To the reader: each result here is what a machine-learned model estimates the named functional would give, not a calculation or measurement. Some random noise has been added.

Within surrogate HSE06 hybrid DFT, the binding energy of the complex (positive means attraction) for neutral pair from neutral constituents for W on a lattice site next to Cl on a lattice site in germanium comes to about 1.8 eV.
With the surrogate HSE06 hybrid DFT functional, the binding energy (positive if they attract) (between neutral defects) for Si-site B complexed with a H interstitial defect in zinc blende SiGe (an ordered alloy) works out to 1.9 eV.
For Ga at a substitutional site next to Nb at a substitutional site in elemental silicon, the pair binding energy for neutral pair from neutral constituents (positive means attraction) at the surrogate HSE06 hybrid DFT level of theory is 1.2 eV.
Method: surrogate HSE06 hybrid DFT; property: E_bind for neutral pair from neutral constituents (positive means attraction); structure: the complex formed by a substitutional Te impurity and interstitial Ta in elemental silicon-I; value: 0.82 eV.
In this work, the Eb for neutral defects (energy cost of separating the pair) for Mg on Si's site next to O on Si's site in diamond cubic Si (Fd-3m) at the surrogate HSE06 hybrid DFT level is 2.7 eV.
